| compound | theory | remark | formation energy per atom (E_form) [eV/atom] |
|---|---|---|---|
| a-Ge0.71Li0.2B0.09O0.509N0.764 | ML-r2SCAN+rVV10 | a learned potential made the glass | -1.0 |
| amorphous 47Al2O3-44P2O5-9Nb2O5 (mol%) | ML-r2SCAN+rVV10 | a learned potential made the glass | -2.8 |
| amorphous 57.9SnO2-22.1HfO2-14.7SiO2-5.3In2O3 (mol%) | ML-r2SCAN+rVV10 | a learned potential made the glass | -2.3 |
| amorphous Si36Ge40Te24 | ML-r2SCAN+rVV10 | a learned potential made the glass | 0.1 |
| a-Si0.6B0.4O1.287N0.342 | ML-r2SCAN+rVV10 | a learned potential made the glass | -2.4 |
| a-Si0.96Zr0.04O1.217N0.522 | ML-r2SCAN+rVV10 | a learned potential made the glass | -2.3 |
| amorphous Se52Al48 oxynitride with 18% N | ML-r2SCAN+rVV10 | a learned potential made the glass | -1.9 |
| a-Si64N33H3 (ρ = 2.312 g/cm³) | ML-r2SCAN+rVV10 | a learned potential made the glass | -0.4 |